{"compound": "Pt2Ti5N4", "space_group": "P-3m1", "method": "ML-r2SCAN, quasi-harmonic to first order", "mean linear thermal expansion coefficient at 300 K from r2SCAN [ppm/°C]": 8.9}
{"compound": "Er₂Hf₂O₇ pyrochlore", "method": "ML-r2SCAN, quasi-harmonic to first order", "mean linear thermal expansion coefficient at 300 K from r2SCAN [ppm/°C]": 11.1}
{"compound": "InNbO3", "space_group": "P-6m2", "method": "ML-r2SCAN, quasi-harmonic to first order", "mean linear thermal expansion coefficient at 300 K from r2SCAN [ppm/°C]": 11.1}
{"compound": "cubic Co₂₀Rh₃Fe₆", "space_group": "Fm3̄m", "method": "ML-r2SCAN, quasi-harmonic to first order", "mean linear thermal expansion coefficient at 300 K from r2SCAN [ppm/°C]": 10.9}
{"compound": "Y3NbO7", "space_group": "C2221", "method": "ML-r2SCAN, quasi-harmonic to first order", "mean linear thermal expansion coefficient at 300 K from r2SCAN [ppm/°C]": 4.8}
{"compound": "orthorhombic Ba₃SrSO₃", "space_group": "Pbam", "method": "ML-r2SCAN+rVV10", "orientation-averaged linear expansion coefficient α(300 K) [ppm/°C]": 14.5}
{"compound": "tetragonal ordered Fe₅Si₀.₇₅Ge₀.₂₅B₂", "space_group": "I4/mmm", "method": "ML-r²SCAN", "orientation-averaged linear expansion coefficient α(300 K) [ppm/°C]": 9.6}
{"compound": "cubic NiRh₂Zn", "space_group": "Fm3̄m", "method": "ML-r2SCAN, quasi-harmonic to first order", "mean linear thermal expansion coefficient at 300 K from r2SCAN [ppm/°C]": 10.5}
{"compound": "Y3Mg11Ge8Te", "space_group": "I4/mmm", "method": "ML-r2SCAN, quasi-harmonic to first order", "mean linear thermal expansion coefficient at 300 K from r2SCAN [ppm/°C]": 15.8}
{"compound": "orthorhombic Co₃Al₂C₂", "space_group": "Cmmm", "method": "ML-r2SCAN, quasi-harmonic to first order", "mean linear thermal expansion coefficient at 300 K from r2SCAN [ppm/°C]": 8.5}
{"compound": "cubic ordered AlSb₀.₁₂₅As₀.₈₇₅", "space_group": "F4̄3m", "method": "ML-r2SCAN+rVV10, quasi-harmonic to first order", "mean linear thermal expansion coefficient at 300 K from r2SCAN [ppm/°C]": 4.4}
{"compound": "orthorhombic Sr₃CrN₄", "space_group": "Pbca", "method": "ML-r2SCAN, quasi-harmonic to first order", "mean linear thermal expansion coefficient at 300 K from r2SCAN [ppm/°C]": 10.8}
{"compound": "monoclinic MgNb₂O₄", "space_group": "Cc", "method": "ML-r2SCAN, quasi-harmonic to first order", "mean linear thermal expansion coefficient at 300 K from r2SCAN [ppm/°C]": 5.3}
{"compound": "monoclinic La₂Sc₂Si₃", "space_group": "C2/m", "method": "ML-r2SCAN, quasi-harmonic to first order", "mean linear thermal expansion coefficient at 300 K from r2SCAN [ppm/°C]": 9.4}
{"compound": "orthorhombic Ag₈VS₆", "space_group": "Pmn2₁", "method": "ML-r2SCAN+rVV10, quasi-harmonic to first order", "mean linear thermal expansion coefficient at 300 K from r2SCAN [ppm/°C]": 15.4}
{"compound": "α-Pt₂Si", "method": "ML-r²SCAN", "orientation-averaged linear expansion coefficient α(300 K) [ppm/°C]": 8.3}
{"compound": "orthorhombic HoB₃O₆", "space_group": "Ibam", "method": "ML-r2SCAN, quasi-harmonic to first order", "mean linear thermal expansion coefficient at 300 K from r2SCAN [ppm/°C]": 3.9}
{"compound": "tetragonal Ta₄C₅", "space_group": "I4/m", "method": "ML-r2SCAN, quasi-harmonic to first order", "mean linear thermal expansion coefficient at 300 K from r2SCAN [ppm/°C]": 5.1}
{"compound": "LaMg3N3", "space_group": "I4132", "method": "ML-r2SCAN, quasi-harmonic to first order", "mean linear thermal expansion coefficient at 300 K from r2SCAN [ppm/°C]": 10.0}
{"compound": "orthorhombic ordered MoSe₁.₅S₁.₅", "space_group": "Imma", "method": "ML-r2SCAN+rVV10", "orientation-averaged linear expansion coefficient α(300 K) [ppm/°C]": 9.0}
{"compound": "tetragonal Sr₃UTaZn₂In₂", "space_group": "P4/mmm", "method": "ML-r2SCAN, quasi-harmonic to first order", "mean linear thermal expansion coefficient at 300 K from r2SCAN [ppm/°C]": 14.9}
{"compound": "monoclinic VMoAl₃Si", "space_group": "Pc", "method": "ML-r²SCAN", "orientation-averaged linear expansion coefficient α(300 K) [ppm/°C]": 9.3}
{"compound": "GeTlW2O8", "space_group": "P-1", "method": "ML-r2SCAN, quasi-harmonic to first order", "mean linear thermal expansion coefficient at 300 K from r2SCAN [ppm/°C]": 8.9}
{"compound": "monoclinic Y₂CoFeO₆", "space_group": "P2₁/c", "method": "ML-r2SCAN+U", "orientation-averaged linear expansion coefficient α(300 K) [ppm/°C]": 7.8}
{"compound": "tetragonal ordered Ba₀.₅Ca₀.₅O", "space_group": "I4₁/amd", "method": "ML-r2SCAN, quasi-harmonic to first order", "mean linear thermal expansion coefficient at 300 K from r2SCAN [ppm/°C]": 15.7}
{"compound": "triclinic La₂SnGeO₇", "space_group": "P1̄", "method": "ML-r²SCAN", "orientation-averaged linear expansion coefficient α(300 K) [ppm/°C]": 6.8}
{"compound": "tetragonal MgCN₂", "space_group": "I4̄2d", "method": "ML-r²SCAN", "orientation-averaged linear expansion coefficient α(300 K) [ppm/°C]": 3.5}
{"compound": "GaZrMoO6", "space_group": "P42nm", "method": "ML-r2SCAN+U", "orientation-averaged linear expansion coefficient α(300 K) [ppm/°C]": 6.0}
{"compound": "hexagonal Zr₆RuSe₂", "space_group": "P6̄2m", "method": "ML-r²SCAN", "orientation-averaged linear expansion coefficient α(300 K) [ppm/°C]": 9.5}
{"compound": "orthorhombic BaNiGe", "space_group": "Amm2", "method": "ML-r2SCAN, quasi-harmonic to first order", "mean linear thermal expansion coefficient at 300 K from r2SCAN [ppm/°C]": 13.0}
{"compound": "Sr4PdO6", "space_group": "R-3c", "method": "ML-r²SCAN", "orientation-averaged linear expansion coefficient α(300 K) [ppm/°C]": 11.9}
{"compound": "orthorhombic Ba₃Ga₃SbSi₂O₁₄", "space_group": "Pnma", "method": "ML-r²SCAN", "orientation-averaged linear expansion coefficient α(300 K) [ppm/°C]": 6.8}